Machine-learning estimates, not calculations

Formula, Functional, Remark, Result
P-4m2 InGaP2(100) [zincblende (110)] on R-3m KErS2(10-14), estimated r²SCAN+rVV10, -, ideal work of separation (W_sep) 0.6 J/m2
cubic ZrRh₃ (100)/tetragonal LiOH (001) interface, estimated r²SCAN+rVV10, this method failed a lab check: work of separation, ideal work of separation (W_sep) 0.7 J/m2
trigonal Ta₂C (011̄1)/monoclinic NbSb₂ (101̄) interface, estimated r²SCAN+rVV10, -, ideal work of separation (W_sep) 2.1 J/m2
La (111) coating on rock salt-type SrO (110), estimated r²SCAN+rVV10, this method failed a lab check: a work of adhesion's change between two substrates, separation work 1.6 J/m2